A fitted model's guesses for real and hypothetical materials (not calculations)

According to ML-r²SCAN+rVV10 with HSE06 band edges, SiTe<sub>2</sub> (0001) (P-3m1) on BiCuS<sub>2</sub> (001) (Pnma) (remark: this method failed a lab check) has a Schottky barrier Φ<sub>n</sub> of 0.19 eV.

At the ML-r²SCAN with HSE06's shift level, non-crystalline Nb<sub>0.52</sub>Na<sub>0.39</sub>B<sub>0.09</sub>O<sub>0.8</sub>N<sub>0.55</sub> (remark: a learned potential made the glass; this method failed a lab check) shows a predicted optical gap E<sub>opt</sub> from Tauc extrapolation of 3.22 eV.

According to ML-r2SCAN meta-GGA, Ba and Hf on each other's sites in Ba2Hf2Ta3NbO16 (C2/m) (charge: 0) has an E<sub>f</sub> (close antisite pair) of 4.06 eV.

According to ML-r²SCAN+rVV10 with HSE06 band edges, Te on In's site in SrCa6In2Te10 (I422) (in the growth that favours it most) (remark: further charges may be stable) has a defect formation energy at mid-gap of 1.44 eV.

At the ML-HSE06 hybrid DFT level, the (10-12) facet of Ba<sub>3</sub>SrNb<sub>2</sub>O<sub>9</sub> (P-3m1, trigonal) (from the bulk band edges) shows an ionization energy of 6.14 eV.

According to ML-r2SCAN meta-GGA, Nb<sub>2</sub>PtC (R-3m, rhombohedral) has a ħω_p of 5.47 eV.

According to ML-r²SCAN with HSE06 band edges, Sc<sub>5</sub>Si<sub>3</sub> on a Si (001) substrate, with Be segregation (remark: this method failed a lab check) has a Schottky barrier Φ<sub>n</sub> of 0.21 eV.

At the ML-r2SCAN meta-GGA level, AgBP<sub>2</sub>O<sub>7</sub> (P2<sub>1</sub>/c, monoclinic) shows an ion-clamped dielectric constant of 2.73.

According to ML-HSE06 with spin–orbit coupling, the AlGaSb (Al content 6.25%)/In<sub>0.375</sub>Al<sub>0.625</sub>As<sub>0.375</sub>Sb<sub>0.625</sub> interface on GaSb(001) (remark: this method failed a lab check) has a valence band offset (Al<sub>0.0625</sub>Ga<sub>0.9375</sub>Sb relative to In<sub>0.375</sub>Al<sub>0.625</sub>As<sub>0.375</sub>Sb<sub>0.625</sub>) of 0.41 eV.

At the ML-r2SCAN meta-GGA level, a neutral calcium monovacancy in Ca<sub>3</sub>MgPd<sub>8</sub> (R3m, rhombohedral) (in the calcium-rich limit) shows an E<sub>f</sub> of 2.85 eV.

According to ML-r2SCAN meta-GGA, a dilute Al solute in Au (Fm-3m) has a solution enthalpy referenced to the pure solute element of -0.82 eV.

At the ML-r2SCAN meta-GGA level, the (031) facet of LuFe<sub>2</sub>O<sub>5</sub> (Pbam, orthorhombic) shows an ionization energy of 5.49 eV.